A fitted model's guesses (not simulated directly):

With ML-GW (G₀W₀@r²SCAN), we obtain for K2LiAsO4 [P2/m] a predicted energy gap of 6.9 eV.
Calculations on Tl2Nb4O11 [C2] with ML-DFT-HSE06 yield a predicted energy gap of 3.0 eV.
With an ML model of an optimally tuned hybrid with spin-orbit coupling, we obtain for the lead zinc indium oxide PbZnIn2O6 [R3] a predicted energy gap of 2.2 eV.
Calculations on BaYPSe3 [P21/m] with ML-DFT-HSE06 yield a predicted energy gap of 1.0 eV.
Calculations on CaGe7N10 [Pc] with ML-G0W0 with spin-orbit coupling yield a predicted energy gap of 4.1 eV.
Calculations on NH4Ga(BH4)4 [Fddd] with ML-DFT-HSE06 yield a predicted energy gap of 7.2 eV.
Calculations on K6(O2)At4 [R-3c] with ML-DFT-HSE06 yield a predicted energy gap of 2.4 eV.
With ML-DFT-HSE06, we obtain for ZrWO4 [I41/amd] a predicted energy gap of 2.8 eV.
Calculations on the cadmium gallium bismuth oxide Cd4Ga5BiO13 [Pccm] with ML-DFT-HSE06 yield a predicted energy gap of 2.9 eV.
With ML-DFT-HSE06, we obtain for Sr4CaZr5Ni2O19 [P-1] a predicted energy gap of 2.5 eV.
With ML-DFT-HSE06, we obtain for the yttrium cobalt oxide YCoO3 [Pm-3m] a predicted energy gap of 2.6 eV.
Calculations on CaNbScFeO6 [Pc] with ML-DFT-HSE06 yield a predicted energy gap of 2.4 eV.